These calculated values have been blurred a little, so none is exact

- baddeleyite-type HfO2, S in place of one O atom paired with Ti substituting for Hf: approximate HSE06 fixed-charge binding energy for S_O(0) + Ti_Hf(-1) → S_O–Ti_Hf(-1) 0.73 eV